Machine-learning estimates, not calculations

Q: What does surrogate r2SCAN+rVV10 give for Fm-3m LaSb(100) on R32 Ni3S2(10-11)?
A: The work of interfacial separation is 1.2 J/m^2.

Task: estimate the surrogate r2SCAN+rVV10 result for a MgAg (110)/SrRuO3 (100) stack.
Answer: work of interfacial separation 2.3 J/m^2

Q: What does surrogate r2SCAN+rVV10 give for Zn(0001) on NbB(010) (CrB structure) (remark: this method has passed no lab check, and failed one on pairs that react)?
A: The work of separation (WoS) is 3.2 J/m^2.

Task: estimate the surrogate r2SCAN+rVV10 result for the Ti-terminated orthorhombic perovskite-type CaTiO3 (010)–Sr (001) interface (remark: this method failed a lab check: a work of adhesion's change between two substrates).
Answer: work of separation (WoS) 1.73 J/m^2

Task: estimate the surrogate r2SCAN+rVV10 result for a PtSn2 (111)/InS (100) stack (remark: this method failed a lab check: work of separation).
Answer: work of interfacial separation 0.46 J/m^2

Q: What does surrogate r2SCAN+rVV10 give for a MgAu (110)/GdScO3 (100) stack (remark: this method failed a lab check: work of separation)?
A: The work of interfacial separation is 1.31 J/m^2.

Q: What does surrogate r2SCAN+rVV10 give for a Zr3Si (110)/VIr3 (100) stack?
A: The work of interfacial separation is 5.72 J/m^2.

Task: estimate the surrogate r2SCAN+rVV10 result for a Ru5Si3 (010)/Na3AgO2 (110) stack (remark: this method failed a lab check: work of separation).
Answer: work of interfacial separation 1.89 J/m^2